Estimates, from a fitted model

ML-estimated average volume per atom [Å³ per atom]:
TbSi₃Pt₅ 15.98
Pd<sub>8</sub>Ag 14.98
CsNbCoO4 17.12
VSeN 15.90
Ca<sub>2</sub>Sr<sub>5</sub>As<sub>5</sub>F (Cmcm, no. 63) 27.1
Cu<sub>3</sub>B<sub>12</sub>H<sub>12</sub>I 10.81
NaNd6H6SNO3 15.08
RbB<sub>3</sub>O<sub>12</sub>S<sub>2</sub> 12.66
GaMgGeH 16.70
Pt<sub>7</sub>C<sub>3</sub> (Pnma, no. 62) 13.03
Na<sub>3</sub>B<sub>3</sub>P<sub>4</sub>O<sub>16</sub> 11.00
SnBrH 24.3
La2Pt2I 27.3
Ta2InPTe5 28.5
Hg<sub>3</sub>PI<sub>3</sub> 33.4
NiGa<sub>3</sub>Eu 18.44
N<sub>7</sub>H<sub>12</sub>Ge 8.53
ZnN<sub>2</sub>O<sub>6</sub> 12.00
Rb2AgBr2I 37.2
Cu<sub>7</sub>Hg<sub>3</sub>Ba<sub>2</sub>O<sub>14</sub> 13.80
LuBIr<sub>3</sub> 14.25
CdKC<sub>3</sub>Se<sub>3</sub>N<sub>3</sub> 22.8
SnH<sub>16</sub>Se<sub>3</sub>Ti<sub>7</sub> 9.85
H₉OsI₂O₇ 12.49
Cu<sub>2</sub>In<sub>2</sub>Ba 23.9
PdGd<sub>4</sub>O<sub>7</sub> 13.77
GaDy<sub>6</sub>S<sub>2</sub> 25.1
FeN4Se4Cl3 23.3
KIn2Ir (Cmcm) 25.1
Rb2PtBr6 (Fm-3m) 31.5
CrAg<sub>2</sub>KF<sub>6</sub> 14.62
Pb<sub>2</sub>Fe<sub>3</sub>GdO<sub>8</sub> 12.96